Estimates, from a fitted model

Table. ML-estimated band gap energy [eV].
Sm1.96Y0.04NiO4 3.49
Ba4Ag8Bi21S68As19 1.30
Na4Zn0.01Cd0.99P2 (R-3m) 1.53
FS0.2Se0.8 2.99
Ba2Ga2Al4O11 5.31
BaSrZnMo0.1W0.9O6 (Fm-3m) 3.35
WSe1.9Te0.1 1.53
SnNF 2.63
Ta2AgPS10 1.81
RbScTe2 1.70
Y4GaAsO9 4.41
Rb2CuGe3Te8 0.81
Sn0.74Ti0.26S3 (P2_1/m) 1.58
SrPr2ZnO5 4.43
Rb3Bi0.54Sb1.46Br9 2.35
Ga8Se2.11Te12.89 1.08
Sr0.8Mg0.2CuSeF 2.73
Zn0.15Mg0.85HgSn2As4 0.35
Lu(YS2)3 2.39
Tl0.2K0.8LuS2 3.26
RbZn2InTe4 1.70
Ag0.95Na2.05YCl6 4.74
P0.85Sb0.15 0.31
K3Nb3Ga0.1B1.9O12 3.74
B0.22C21.78H12S 1.68
PrFe3.25Os0.75P12 0.21
Zr0.5Hf0.5S2 1.77
CaZn0.1Mg1.9N2 3.21
Ga0.1In0.9P 1.48
DyMnI4 3.37
NaCo0.8Cu0.2O2 1.20
iridium tetrafluoride 1.27